Estimates, from a fitted model

Cd0.7Mg2.3Sb1.5Bi0.49Te0.01 exhibits an ML-estimated phonon thermal conductivity of 0.75 W m⁻¹ K⁻¹.